Surrogate-model predictions

Crystal & Case & Theory & Result \\
\hline
wurtzite ZnO & Cu_i-Zn_i complex & ML-estimated HSE06 & defect-pair binding energy for Cu_i(+1) + Zn_i(+2) → Cu_i–Zn_i(+3) -0.75 eV \\
β-Ga2O3 & Te at a site normally held by O next to an interstitial H atom & surrogate HSE06 & binding energy (positive if they attract) (Te_O(+2) + H_i(+1) → Te_O–H_i(+3)) -0.43 eV \\
rutile (TiO2) & nearest-neighbour configuration of a vacant Ti site and the Mn interstitial & ML-estimated HSE06 & energy gain upon v_Ti(0) + Mn_i(+3) → v_Ti–Mn_i(+3) 1.89 eV \\
zinc-blende SiGe & V_Ge vacancy beside N on the Si site, an ordered alloy & ML-HSE06 & energy gain upon N_Si(0) + v_Ge(0) → N_Si–v_Ge(0) 1.68 eV \\